Estimated by a model fitted to DFT

We ran surrogate r²SCAN+rVV10 on CoAl(110) on Li2O(110) (antifluorite structure) (remark: this method failed a lab check: a work of adhesion's change between two substrates) and found that its ideal work of separation is 1.3 J/m².